PtGeNi4 in C2/m by ML-r2SCAN -> ρλ 10 ×10⁻¹⁶ Ω m²
CsTa3Sb3C6 in P-4m2 by ML-r2SCAN+rVV10 -> ρλ 32 ×10⁻¹⁶ Ω m²
LaAg2Au4 in I4/mmm by ML-r2SCAN -> ρλ 15 ×10⁻¹⁶ Ω m²
Nb8ZnGa3Pt4 in P4/mmm by ML-r2SCAN -> ρλ 13 ×10⁻¹⁶ Ω m²